Surrogate-model predictions

formula	method	remark	work of separation [J/m²]
Ti5Si3(10-11)/Pd(110) interface	ML-estimated r²SCAN+rVV10	-	4.99
HoRh(111)/RuAl2(101) interface	ML-estimated r²SCAN+rVV10	this method failed a lab check: work of separation	3.47
Cmcm ZrSi(001) on C2/m In2Ge2O7(110)	ML-estimated r²SCAN+rVV10	this method failed a lab check: work of separation	2.26
PtO2(010)/GaBO3(10-11) interface	ML-estimated r²SCAN+rVV10	-	1.08
BaTi2O5(10-1)/orthorhombic SrZrO3(001) interface	ML-estimated r²SCAN+rVV10	-	2.21
P42/mnm MoO2(001) on I-43d Cu15Si4(100)	ML-estimated r²SCAN+rVV10	-	2
Ti2N(101)/Cu(111) interface	ML-estimated r²SCAN+rVV10	this method has passed no lab check, and failed one on pairs that react	2.8
P6/mmm ZrB2(11-20) on Fm-3m SrSe(100)	ML-estimated r²SCAN+rVV10	this method failed a lab check: work of separation	1.05
Ta5B6(010)/Dy2O2Te(103) interface	ML-estimated r²SCAN+rVV10	this method failed a lab check: work of separation	1.62
Li(100)/Dy(10-10) interface	ML-estimated r²SCAN+rVV10	-	1.3
Nb2Se3(10-1)/Ta3Al2C(110) interface	ML-estimated r²SCAN+rVV10	-	1.9
Mg(10-11)/ScGe2(001) interface	ML-estimated r²SCAN+rVV10	-	1.93
CaZrO3(001)/CoCr2O4(100) interface	ML-estimated r²SCAN+rVV10	-	2.24
Hf2Ge(112)/TiAl3(001) interface	ML-estimated r²SCAN+rVV10	-	3.08
Ca(110)/CaMg2Sb2(0001) interface	ML-estimated r²SCAN+rVV10	this method failed a lab check: work of separation	1.06
Fm-3m Pd(111) on Pnma PdGe(011)	ML-estimated r²SCAN+rVV10	-	3.23
R-3m RbSmO2(10-14) on P2/c GdTaO4(010)	ML-estimated r²SCAN+rVV10	-	0.98
TaS2(0001)/ThRh3(111) interface	ML-estimated r²SCAN+rVV10	-	2.37
Cmcm TaB(010) on Pm-3n V3Si(110)	ML-estimated r²SCAN+rVV10	-	5.49
PaAs2(001)/ScSb(100) interface	ML-estimated r²SCAN+rVV10	-	1.67
CaF2(110)/Cu(111) interface	ML-estimated r²SCAN+rVV10	this method failed a lab check: a work of adhesion's change between two substrates	0.52
Fm-3m LiCl(100) on Pm-3m BaZrO3(110)	ML-estimated r²SCAN+rVV10	-	0.95
β-W(110)/AgTaF6(001) interface	ML-estimated r²SCAN+rVV10	this method failed a lab check: work of separation	1.71
Ni(111) on ScPO4(100) (zircon structure)	ML-estimated r²SCAN+rVV10	this method failed a lab check: a work of adhesion's change between two substrates	0.85